Crystal  Space group  Functional  Remark  Result
Ni₄RuPt₃  C2/m  ML-DFT-r2SCAN  -  unscreened plasma frequency 5.0 eV
In₀.₃₁₂₅Ga₀.₆₈₇₅As₀.₇₅Sb₀.₂₅/Al₀.₁₈₇₅Ga₀.₈₁₂₅As₀.₅₆₂₅Sb₀.₄₃₇₅ heterostructure, strained to In₀.₃₇₅Ga₀.₆₂₅As (001)  -  ML-HSE06 with spin–orbit coupling  this method failed a lab check  conduction band offset ΔEc (positive if lower in In₀.₃₁₂₅Ga₀.₆₈₇₅As₀.₇₅Sb₀.₂₅) 0.5 eV